A fitted model's guesses (not calculations)

Compound  Space group  Functional  Refractive index at 589 nm (along c)
CsLa2CdFe2P3O6  P-1  ML-r²SCAN shifted to the HSE06 gap  2.65
Sr2CdBiP  Cmc21, orthorhombic  ML-r²SCAN shifted to the HSE06 gap with spin–orbit coupling  3.83